{"formula": "AgAs2Ga3Te2", "sg": "P-4m2, #115", "case": "Te on the As site", "xc": "ML-HSE06", "remark": "further charges may be stable", "(1+/0) CTL above the VBM [eV]": 0.8}
{"formula": "CuHoS2", "sg": "Pnma, #62", "case": "Zr-for-Ho substitution", "xc": "ML-HSE06", "remark": "further charges may be stable; 4f levels left out", "(1+/0) CTL above the VBM [eV]": 1.8}
{"formula": "BaBi2O4", "sg": "C2/m, #12", "case": "Ni-for-Bi substitution", "xc": "ML-r2SCAN+rVV10 with HSE06 band edges", "remark": "further charges may be stable", "(1+/0) CTL above the VBM [eV]": 0.9}
{"formula": "CdHgS2", "sg": "Pmn2_1, #31", "case": "Pr-for-Cd substitution", "xc": "ML-DD-RSH-CAM", "remark": "further charges may be stable; 4f levels left out", "(1+/0) CTL above the VBM [eV]": 1.6}
{"formula": "HfLi2N2", "sg": "C2, #5", "case": "Li vacancy", "xc": "ML-DD-RSH-CAM", "remark": "further charges may be stable", "(1+/0) CTL above the VBM [eV]": 0.3}
{"formula": "S5SeSr6", "sg": "C2/m, #12", "case": "Mo-for-Sr substitution", "xc": "ML-HSE06", "remark": "further charges may be stable", "(1+/0) CTL above the VBM [eV]": 2.0}
{"formula": "InP", "sg": "P6_3mc, #186", "case": "Se-for-P substitution", "xc": "ML-DD-RSH-CAM", "remark": "further charges may be stable", "(1+/0) CTL above the VBM [eV]": 1.6}
{"formula": "O3Sc2", "sg": "C2/m, #12", "case": "Pt-for-Sc substitution", "xc": "ML-DD-RSH-CAM", "remark": "further charges may be stable", "(1+/0) CTL above the VBM [eV]": 3.8}
{"formula": "GaN", "sg": "F-43m, #216", "case": "S-for-N substitution", "xc": "ML-HSE06", "remark": "further charges may be stable", "(1+/0) CTL above the VBM [eV]": 3.0}
{"formula": "Ba3NaNbS6", "sg": "R-3c, #167", "case": "Na vacancy", "xc": "ML-r2SCAN+rVV10 with HSE06 band edges", "remark": "further charges may be stable", "(1+/0) CTL above the VBM [eV]": 0.5}
{"formula": "BaMgNi9Se24Ta6Te2", "sg": "C2/m, #12", "case": "Br-for-Se substitution", "xc": "ML-r2SCAN with HSE06 band edges", "remark": "further charges may be stable", "(1+/0) CTL above the VBM [eV]": 0.8}
{"formula": "MgSe2Zn", "sg": "P3m1, #156", "case": "Zn on the Se site", "xc": "ML-HSE06", "remark": "further charges may be stable", "(1+/0) CTL above the VBM [eV]": 1.9}
{"formula": "GaO4V", "sg": "P2/c, #13", "case": "vanadium vacancy", "xc": "ML-r2SCAN with HSE06 band edges", "remark": "further charges may be stable", "(1+/0) CTL above the VBM [eV]": 1.1}
{"formula": "Ge5Te2S8", "sg": "P-4", "case": "S vacancy", "xc": "ML-DD-RSH-CAM", "remark": "further charges may be stable", "(1+/0) CTL above the VBM [eV]": 0.7}
{"formula": "MgSe8Zn7", "sg": "F-43m, #216", "case": "Li-for-Mg substitution", "xc": "ML-HSE06", "remark": "further charges may be stable", "(1+/0) CTL above the VBM [eV]": 0.0}
{"formula": "BeCd3S4", "sg": "P-43m, #215", "case": "In-for-Cd substitution", "xc": "ML-r2SCAN with HSE06 band edges", "remark": "further charges may be stable", "(1+/0) CTL above the VBM [eV]": 2.7}